Estimated by a model fitted to DFT

AgMg(110) on rutile-structured SnO2(110) by estimated r2SCAN+rVV10 (remark: this method failed a lab check: a work of adhesion's change between two substrates) -> interface separation energy 2.01 J/m²
anti-ThCr2Si2-type La2BiO2(101) grown on α-Pt2Si(101) by estimated r2SCAN+rVV10 -> work of separation per unit area 1.78 J/m²